ML-r²SCAN with HSE06's shift gives amorphous Zr$_6$Sb$_{28}$Te$_{28}$S$_{38}$ (remark: a learned potential made the glass; this method failed a lab check) an estimated Tauc gap of 1.0 eV.